Surrogate-model predictions

Tin incorporated on the gallium sublattice paired with sodium incorporated on the gallium sublattice in gallium(III) arsenide was studied in surrogate HSE06 (remark: shallow levels aren't counted), where its transition level below conduction band (0/-1) equals 1.26 eV.
The oxygen self-interstitial paired with interstitial potassium in α-quartz silicon dioxide was studied in ML-estimated HSE06 (remark: shallow levels aren't counted), where its transition level above valence band (+1/0) equals 2.78 eV.
Within ML-estimated HSE06, tungsten incorporated on the hafnium sublattice paired with silicon incorporated on the oxygen sublattice in hafnia (space group Pca2_1, #29) is found to have a binding energy (positive if they attract) (Si_O(-2) + W_Hf(-1) → Si_O–W_Hf(-3)) of 0.91 eV.
Interstitial nickel paired with the oxygen vacancy in corundum (aluminum oxide) was studied in ML-estimated HSE06, where its binding energy (positive if they attract) (v_O(0) + Ni_i(0) → v_O–Ni_i(0)) equals 1.32 eV.